ML-r²SCAN gives Hf8Mn6Al2Zn3Au (No. 47) a plasma frequency of 2.3 eV.
ML-r²SCAN gives Mg6Zn2GaNiPd4 (No. 65) a plasma frequency of 6.2 eV.
ML-r²SCAN predicts that AuZn2Ga (No. 84) has a plasma frequency of 5.3 eV.
ML-r2SCAN+rVV10 predicts that RhVS3 (No. 161) has a plasma frequency of 0.6 eV.
ML-r²SCAN gives V2Ru3Ir (No. 10) a plasma frequency of 4.4 eV.
ML-r²SCAN gives MgLi4Te5 (I4/m) a plasma frequency of 4.7 eV.
ML-r²SCAN gives SnCo8S8 (No. 225) a plasma frequency of 1.7 eV.
ML-r2SCAN+U gives CoCrTeO6 (P-31c) a plasma frequency of 1.0 eV.
ML-r²SCAN gives MgTiAuIn (No. 99) a plasma frequency of 4.2 eV.
ML-r2SCAN+rVV10 predicts that Ba2Y2Te3S (No. 166) has a plasma frequency of 3.0 eV.
ML-r2SCAN+rVV10 gives Ta7Al2Cr8Ag2Te28 (No. 38) a plasma frequency of 0.8 eV.
ML-r²SCAN predicts that Sc4ZnSnC2 (No. 187) has a plasma frequency of 3.8 eV.
ML-r²SCAN predicts that HfSb (No. 63) has a plasma frequency of 2.8 eV.
ML-r²SCAN predicts that Gd2Ni4SbP3 (No. 115) has a plasma frequency of 3.4 eV.
ML-r²SCAN predicts that Hf4SiO (No. 109) has a plasma frequency of 2.9 eV.
ML-r²SCAN gives YPd3Al2 (P6/mmm) a plasma frequency of 5.4 eV.
ML-r²SCAN predicts that TaPd5Al4 (P4/mmm) has a plasma frequency of 6.3 eV.
ML-r²SCAN gives Ca2Tl3Ti5 (Cmc21) a plasma frequency of 1.4 eV.
ML-r²SCAN gives La2Ru3B5 (No. 5) a plasma frequency of 1.9 eV.
ML-r²SCAN gives Y4SnPN2 (No. 187) a plasma frequency of 3.2 eV.
ML-r²SCAN gives Ga4Si3C9N3O (No. 164) a plasma frequency of 2.2 eV.
ML-r²SCAN predicts that CaLa4Al4Zn8 (No. 148) has a plasma frequency of 2.5 eV.
ML-r²SCAN predicts that V3TaGa2Si2 (P3m1) has a plasma frequency of 2.9 eV.
ML-r²SCAN gives Rb2Na2Se (No. 166) a plasma frequency of 2.8 eV.
ML-r²SCAN gives BaMnGe (No. 129) a plasma energy in r2SCAN of 0.5 eV.
ML-r2SCAN, from the Fermi surface gives Sr4Ag3Au5 (No. 38) a mean plasma frequency of 4.1 eV.
ML-r²SCAN predicts that TiNb6Au (No. 38) has a plasma frequency of 4.6 eV.
ML-r²SCAN gives Hf3GaCN (P-3m1) a plasma frequency of 3.2 eV.
ML-r2SCAN, from the Fermi surface predicts that CrHf2N2 (I4/mmm) has a mean plasma frequency of 4.5 eV.
ML-r²SCAN gives Hf2TaCo3 (No. 187) a plasma frequency of 2.7 eV.
ML-r²SCAN gives Y2CuMnSe5 (No. 36) a plasma frequency of 1.5 eV.
ML-r²SCAN gives WFe5B2 (No. 5) a plasma frequency of 3.0 eV.